Estimated by a model fitted to DFT

Sc interstitial migration in monoclinic HfO₂ (q = +3) was studied in estimated r²SCAN, where its migration barrier equals 2.39 eV.
Within ML-predicted HSE, a complex of a Mn interstitial and an Y atom occupying an Al lattice site in α-Al₂O₃ (R-3c, no. 167) (remark: shallow levels aren't counted) is found to have a (0/-1) CTL above the VBM of 7.01 eV.
A complex of a Zr atom occupying a Cu lattice site and an Y atom occupying a Cu lattice site in cuprite Cu₂O was studied in ML-estimated HSE, where its binding energy (positive if bound) for (Y_Cu–Zr_Cu)⁺¹ from Y_Cu⁰ + Zr_Cu⁺¹ equals 0.56 eV.
Within ML-HSE, a complex of a F interstitial and a Si atom occupying an O lattice site in monoclinic ZrO₂ (P2₁/c, no. 14) (remark: shallow levels aren't counted) is found to have a (+1/0) CTL above the VBM of 3.21 eV.
A complex of a Re atom occupying an In lattice site and a Li atom occupying an In lattice site in bixbyite In₂O₃ (Ia-3, no. 206) was studied in ML-estimated HSE, where its binding energy (positive if bound) for Fermi energy at mid-gap equals 3.15 eV.
Within ML-predicted HSE, a complex of a Be interstitial and an As atom occupying a Ge lattice site in argutite (GeO₂) is found to have a binding energy (positive if bound) for neutral pair from neutral constituents of 2.19 eV.
Within ML-HSE, a complex of a Re atom occupying a W lattice site and an Al atom occupying a W lattice site in 2H-WS₂ (P6₃/mmc, no. 194) is found to have a binding energy (positive if bound) for (Al_W–Re_W)⁻¹ from Al_W⁻² + Re_W⁺¹ of 0.97 eV.
Pd on Ge's site next to interstitial F in diamond-cubic Ge (Fd-3m) was studied in estimated HSE, where its binding energy (positive if bound) for (Pd_Ge–Fᵢ)⁺¹ from Pd_Ge⁰ + Fᵢ⁺¹ equals 0.55 eV.
A complex of a native N interstitial and a Hf atom occupying a Ga lattice site in α-GaN was studied in ML-predicted HSE, where its binding energy (positive if bound) for neutral pair from neutral constituents equals 2.07 eV.
A complex of a Sn atom occupying a Ca lattice site and a Na atom occupying a Ca lattice site in fluorite CaF₂ was studied in surrogate HSE (remark: shallow levels aren't counted), where its (-1/-2) CTL above the VBM equals 8.69 eV.
Within ML-predicted HSE, a complex of the Ga vacancy and a Nb atom occupying a Ga lattice site in InGaZnO₄ (P2/m, no. 10) (atomically ordered alloy) is found to have a binding energy (positive if bound) for Fermi energy at the conduction band edge of 2.76 eV.
Br on S's site next to Nb on Zn's site in zinc-blende ZnS (F-43m) was studied in ML-HSE, where its binding energy (positive if bound) for (Br_S–Nb_Zn)⁺² from Br_S⁺¹ + Nb_Zn⁺¹ equals -0.34 eV.
Within ML-predicted r²SCAN, O interstitial migration in ordered zincblende SiGe (q = -2) is found to have a migration barrier of 1.76 eV.
Within ML-HSE, a complex of a Pt atom occupying a Si lattice site and a B atom occupying a C lattice site in 4H-SiC (P6₃mc, no. 186) is found to have a binding energy (positive if bound) for (B_C–Pt_Si)⁺¹ from B_C⁰ + Pt_Si⁺¹ of 1.97 eV.
Within estimated HSE, a complex of a Te atom occupying an O lattice site and a Si atom occupying an O lattice site in ceria (CeO₂) is found to have a binding energy (positive if bound) for Fermi energy at mid-gap of 1.34 eV.
A complex of the Mg vacancy and a K atom occupying a Mg lattice site in periclase (MgO) was studied in ML-estimated HSE (remark: shallow levels aren't counted), where its (-1/-2) CTL above the VBM equals 1.79 eV.